Machine-learning estimates for materials that may not exist (not calculations)

ML-r2SCAN+rVV10 run on CaSnTe2 (space group I-42d) finished: mean lattice thermal conductivity with one isotope of each element at 300 K by the Boltzmann equation in r2SCAN = 0.66 W/(m K)
ML-HSE06 run on NaCa₂Ge₃O₈(OH) (space group P1̄), V_{Ge} (remark: further charges may be stable) finished: transition level above valence band (0/-1) = 2.68 eV
ML-r2SCAN+rVV10 with HSE06 band edges run on rhombohedral GeSb₂Te₄(0001) covered by cubic ScRh₃(110) (remark: this method failed a lab check) finished: electron barrier = 0.12 eV
an ML model of the study of adsorption in HSE06+D4 (starting from r2SCAN's structures) run on Hf₂Zr₅Ga₄Co₁₁ (space group P1̄), (11̄1)-oriented surface finished: adsorption energy of N by HSE06+D4 = -2.10 eV
ML-r2SCAN+rVV10 with HSE06 band edges run on Pt(111)/YTaO₄(010) finished: electron barrier = 1.93 eV
ML-r²SCAN run on Y2Mg2Ni3Ge2Ru (space group Pnma), (100) surface finished: surface energy = 1.48 J/m²
ML-r²SCAN run on InBi deposited on GaN(101̄0) finished: interface energy = 1.43 J/m²
ML-HSE06 run on CsCeHoTi₃O₁₀ (space group Cc) finished: electronic permittivity = 4.52
ML-r²SCAN run on Na₂Mg₂ZnCl₈ (space group P3̄1m) finished: electron effective mass = 0.53 electron masses
ML-HSE06 run on Nb₂O₅ (diniobium pentoxide) (space group P2₁2₁2) finished: estimated band gap = 3.81 eV
ML-HSE06 run on Zn3AlRhO6 (space group R3m) finished: electronic permittivity = 4.06
ML-r²SCAN run on NaAg₃Nb₄O₁₂ (space group Pm), (123̄)-oriented surface finished: surface energy = 0.91 J/m²
ML-HSE06 run on K₂LaTi₂OsO₉ (space group P2₁) finished: estimated band gap = 1.77 eV
ML-r2SCAN+rVV10 run on trigonal Li₂ZrF₆(101̄1)/monoclinic Pb₂O₃(101̄) interface (remark: this method failed a lab check) finished: work of separation = 0.65 J/m²
ML-r²SCAN run on Al3Zn5 (space group Cmmm), neutral Al vacancy, Al-rich finished: formation energy = 0.07 eV
ML-r2SCAN+D3 run on amorphous Ge14Se77S9 (remark: a learned potential made the glass) finished: estimated gap without tail states = 1.76 eV
ML-r2SCAN+rVV10 run on La₃Mg₂Sc₉Ge₄S₂₈ (space group C2/c), paired S-on-La and La-on-S antisites, charge: 0 finished: energy to exchange two nearby atoms = 4.32 eV
ML-r²SCAN run on Ru (elemental ruthenium) (space group P6₃/mmc), dilute Ni dopant finished: heat of solution from its element = 0.51 eV
ML-r²SCAN run on MoNb on amorphous HfSiO4 with 4.5 O/nm² between them (remark: a learned potential made the glass) finished: unrelaxed work of separation = 1.80 J/m²
ML-r2SCAN+rVV10 with HSE06 band edges run on tetragonal NiSi₃P₄(100) covered by orthorhombic Ni₃B(001) (remark: this method failed a lab check) finished: electron barrier = 0.56 eV
ML-HSE06 run on NiCa3O4 (space group P-43m), Mn on Ni's site (remark: further charges may be stable) finished: transition level above valence band (+1/0) = 1.76 eV
ML-r2SCAN+rVV10 run on Fm-3m ScSe(100) on P6/mmm TaB2(0001) (remark: this method failed a lab check) finished: work of separation = 2.60 J/m²
ML-r²SCAN run on crystalline Ru₃TaC₄ deposited on HfO₂ (remark: a learned potential made the glass) finished: unrelaxed work of separation = 1.58 J/m²
ML-r²SCAN run on LiMg₇ (space group P6̄m2) finished: shear modulus = 21.6 GPa
ML-r²SCAN run on CaAuGe₂ (space group Cmcm) finished: mean linear thermal expansion at 300 K = 16.8 ppm/K
ML-r2SCAN+rVV10 run on cubic CsCl(110)/tetragonal InGaAs₂(100) [zincblende (110)] interface (remark: this method failed a lab check) finished: work of separation = 0.35 J/m²
ML-HSE06 run on CsTl₂LaSeS₂ (space group P2₁/m) finished: estimated band gap = 2.14 eV
ML-r2SCAN+U run on Ti2PO5 (space group C2/c), (310) surface finished: surface energy = 1.06 J/m²
ML-r2SCAN+rVV10 run on ZnSnSiO₅ (space group P1̄), (011)-oriented surface finished: ionization energy = 7.38 eV
ML-HSE06 run on PbGe₂Br₆ (space group R3̄) finished: estimated band gap = 3.12 eV
ML-r²SCAN run on ZnAl₂GeAs₄ (space group I4̄2m) finished: mean lattice thermal conductivity with one isotope of each element at 300 K by the Boltzmann equation in r2SCAN = 31.3 W/(m K)
ML-r2SCAN+rVV10 with HSE06 band edges run on SnSe monolayer supported on Fe(110) (remark: this method failed a lab check) finished: electron barrier = 0.76 eV